This document contains no calculations or measurements, only machine-learned estimates of what each named method would give. Some random noise has been added.

ML-r2SCAN+rVV10 | an interface holding an amount of N equivalent to 1/2 ML between CuZn(110) and Mo2C(111) (remark: this method has passed no lab check, and failed one on pairs that react) | work of adhesion (energy per area to part the interface into relaxed surfaces, leaving the impurity where the energy is lower) | 2.09 J/m²
We consider an interface between In and Ge(110) containing a single Sb atom replacing Ge (remark: an idealized interface), for which the ML-r2SCAN meta-GGA minimum segregation energy (interface minus semiconductor interior, at the most favourable site) is -1.10 eV.
Property: interfacial segregation energy (energy at the preferred interface site, taking the semiconductor interior as zero); system: a single Ag interstitial in the interfacial region of Ta/Ge(111) (remark: an idealized interface); ML-r2SCAN meta-GGA value: -1.3 eV.
Here the binding energy for neutral pair from neutral constituents (isolated defects minus complex) for the Mn–Al complex (Mn(i)–Al(Ga)) in gallium phosphide (GaP) is given by ML-HSE06 hybrid DFT as about 1.0 eV.
Density functional theory with ML-r2SCAN meta-GGA puts the minimum segregation energy (interface minus semiconductor interior, at the most favourable site) for Cr on Ge(100) with interstitial W at the interface (remark: an idealized interface) at -3.8 eV.
The table lists the ML-r2SCAN meta-GGA segregation energy (final minus initial energy as the dopant leaves the semiconductor interior for the best interface site) for Ru at an interstitial site placed at the PtGe2 (CaCl2 type)-on-Si(110) interface (remark: an idealized interface) as -2.4 eV.
The ML-HSE06 hybrid DFT binding energy (positive if they attract) (between neutral defects) for C on O's site next to Mg on Al's site in α-Al2O3 (R-3c) is 0.03 eV.
In ML-HSE06 hybrid DFT, the binding energy (positive if they attract) (between neutral defects) associated with a defect pair of bromine substituting for oxygen and antimony substituting for oxygen in B4 zinc(II) oxide is 1.0 eV.
Here the relaxed separation work for the Tl(0001)/Mo2C(110) junction incorporating 5.9e14 C atoms per square centimetre (remark: this method has passed no lab check, and failed one on pairs that react) is given by ML-r2SCAN+rVV10 as 1.4 J/m².
ML-r2SCAN+rVV10 puts the impurity-modified work of separation for Cu(111) in contact with Ti-terminated TiB2(0001) across an interface containing F at a dose of 2.8e14 cm^-2 (remark: this method has passed no lab check, and failed one on pairs that react) at 2.8 J/m².
Checked the ML-HSE06 hybrid DFT binding energy (positive if they attract) (between neutral defects) for the Nb_i-Co_i complex in fluorite CeO2 and got about 1.4 eV.
For the association energy (neutral defects, positive = bound) for a pair made of O-site Se and La-site Pd (Se(O)–Pd(La)) in rhombohedral LAO, the ML-HSE06 hybrid DFT value is 2.28 eV.
The ML-r2SCAN meta-GGA interface segregation energy (referenced to the dopant inside the semiconductor, negative if the best interface site attracts it) for the alpha-FeSi2 (tetragonal)/SiGe(100) heterointerface hosting Zn occupying one Si site (remark: an idealized interface) is -1.16 eV.
ML-HSE06 hybrid DFT | a complex of a substitutional aluminum atom and a substitutional zinc atom (Al_Si–Zn_Si) in Si-I | binding energy (positive if they attract) (between neutral defects) | 0.7 eV
In ML-r2SCAN meta-GGA, the work of separation associated with an overlayer of Sb(0001) on La2O3(0001) with B at 8.3 atoms per nm² at the buried interface (remark: not checked against measurements) is 0.4 J/m².
For a system consisting of NiAl(110) on Ni2Si(210) with B at 4.8 atoms per nm² trapped beneath the film (remark: not checked against measurements), the ML-r2SCAN meta-GGA work of separation is 2.8 J/m².
